Short answer: ML-estimated bulk modulus B of Pd4P3 is 98 GPa. The ML-estimated energy gap of KAsS2 is 2.01 electron volts.